Ga2ZrBr4Cl2 (C2/m)
functional: ML-r2SCAN+rVV10
hole mass: 1.05 m_e

Rb3Mg3SbP2 (P21212)
functional: ML-r2SCAN+rVV10
hole mass: 1.04 m_e

C12H24N6O6S4 (Cmc21)
functional: ML-r2SCAN+rVV10
hole mass: 11.0 m_e

Na3TcBr7 (Cm)
functional: ML-r2SCAN+rVV10
hole mass: 6.0 m_e

CoPd2F11 (Ibam)
functional: ML-r2SCAN+U
hole mass: 10.0 m_e

Rb3Ag(CO3)2 (P-3m1)
functional: ML-r2SCAN meta-GGA
hole mass: 3.5 m_e

CoCu2SnO4 (P63/m)
functional: ML-r2SCAN+U
hole mass: 5.4 m_e

K3CuO2 (P41212)
functional: ML-r2SCAN meta-GGA
hole mass: 15.7 m_e

AlSbBr2F6 (P21/c)
functional: ML-r2SCAN+rVV10
hole mass: 8.7 m_e

BrRbSb2As2O7 (Imm2)
functional: ML-r2SCAN meta-GGA
hole mass: 1.83 m_e

ordered Sb2Te1.5Se1.5 (Pmc21)
functional: ML-HSE06 with spin-orbit coupling where it matters, averaged at 300 K, over all directions
mean hole mass in HSE06: 0.42 mₑ

Li2Al3SbO8 (R3)
functional: ML-r2SCAN meta-GGA
hole mass: 6.9 m_e

ScNbO3 (Pca21)
functional: ML-r2SCAN+rVV10
hole mass: 1.14 m_e

Na3Ca2NpSe6 (C2/m)
functional: ML-r2SCAN+rVV10
hole mass: 4.9 m_e

K2UBrCl6 (P1)
functional: ML-r2SCAN+U+rVV10
hole mass: 16.7 m_e

K2Mn2NbO6 (C2/m)
functional: ML-r2SCAN+U
hole mass: 3.4 m_e